Estimated by a model fitted to DFT

crystal & method & remark & work of separation [J m⁻²] \\
\hline
Ni$_{3}$C(11$\bar{2}$3)/TaNi$_{3}$(010) & ML-predicted r2SCAN+rVV10 & - & 4.45 \\
NbIr$_{3}$(100)/TaS$_{2}$(0001) & ML-predicted r2SCAN+rVV10 & - & 2.89 \\
hexagonal C(0001)/CuSe$_{2}$(101) & ML-predicted r2SCAN+rVV10 & - & 0.29 \\
Cmce CoGe2(110) on Pm-3m RbAu(110) & ML-predicted r2SCAN+rVV10 & this method failed a lab check: work of separation & 1.12 \\
Fm-3m K2S(110) on F-43m NbRuSb(110) & ML-predicted r2SCAN+rVV10 & - & 1.02 \\
Ti$_{3}$InN(100)/ThRh$_{3}$(111) & ML-predicted r2SCAN+rVV10 & - & 3.71 \\
Fm-3m Cu(111) on Pm-3n Nb3Au(100) & ML-predicted r2SCAN+rVV10 & - & 3.61 \\
VB(010)/LuRh$_{2}$(100) & ML-predicted r2SCAN+rVV10 & - & 4.8 \\
LuIr$_{2}$(100)/LiCl(100) & ML-predicted r2SCAN+rVV10 & this method failed a lab check: work of separation & 0.61 \\
Fd-3m PrPt2(110) on I-4 Zr3Te(110) & ML-predicted r2SCAN+rVV10 & - & 4.17 \\
Mo$_{2}$B(001)/ZrPtGe(101) & ML-predicted r2SCAN+rVV10 & - & 4.15 \\
Ca(001)/ZnGa$_{2}$O$_{4}$(001) & ML-predicted r2SCAN+rVV10 & this method failed a lab check: a work of adhesion's change between two substrates & 1.8 \\